These calculated values have been blurred a little, so none is exact

| Formula | System | Functional | Remark | +2/0 level relative to the VBM [eV] |
|---|---|---|---|---|
| bulk hexagonal BN | H at an interstitial site with one H atom in an interstitial position as its nearest neighbour | approximate HSE06 | H_i–H_i(+2) is lower with its parts further apart | 1.09 |